This document contains no calculations or measurements, only machine-learned estimates of what each named method would give. Some random noise has been added.

In the case of the (Se_S + Sc_i) complex in molybdenite (MoS2) (P63/mmc), the E_b (positive means attraction) for neutral pair from neutral constituents from ML-estimated HSE06 is 0.6 eV.
ML-estimated HSE06 complex binding energy (energy cost of separating the pair) for neutral defects for a Mo$_{i}$-S$_{i}$ pair in Si: 0.7 eV.
In the ML-estimated r²SCAN description of interstitial manganese where scandium monosilicide meets SiGe(001) (remark: an idealized interface), the segregation energy (energy change on moving the dopant from inside the semiconductor to its most stable interface site) is -2.56 eV.
For reference, the ML-estimated HSE06 interstitial detachment energy (cost of moving the added interstitial far from the cluster, all species neutral) for the vanadium interstitial bound to a vacancy with two Sb on neighbouring lattice sites in elemental silicon-I is 2.31 eV.
For the pair binding energy (energy cost of separating the pair) for neutral pair from neutral constituents of a Si–Si defect pair (Si(O)–Si(Zr)) in monoclinic zirconia (P2_1/c, monoclinic), ML-estimated HSE06 yields about 2.1 eV.
ML-estimated HSE06 neutral-interstitial binding energy for aluminum at an interstitial site bound to a vacancy whose nearest neighbours include two Bi in diamond-cubic Ge (Fd-3m): 3.4 eV.
For an extra tantalum atom between lattice sites at the buried interface of Sc₂Pt-covered silicon(001) (remark: an idealized interface), ML-estimated r²SCAN gives the bulk-to-interface transfer energy (dopant energy at the best interface site minus that in the semiconductor) as -2.51 eV.
Estimated work of separation for a film of strontium(111) on Al-terminated Ti₂AlC(0001) (211 MAX structure) with 9.6e14 atoms/cm² of boron at the interface (remark: not checked against measurements) (ML-estimated r²SCAN): 2.1 J m⁻².
The pair binding energy for neutral pair from neutral constituents (energy cost of separating the pair) that ML-estimated HSE06 assigns to the complex formed by the zirconium interstitial and boron on the silicon site in quartz (silicon(IV) oxide) (P3_221, trigonal) is about 7.4 eV.
Going by ML-estimated r²SCAN, the segregation energy (energy change on moving the dopant from inside the semiconductor to its most stable interface site) for germanium on the Si sublattice at an interface site in the IrSn/silicon(001) stack (remark: an idealized interface) should be 0.12 eV.
The ML-estimated HSE06 value of the pairing energy for neutral defects (positive if bound) for Bi on B's site next to interstitial S in BN (F-43m) is 3.7 eV.
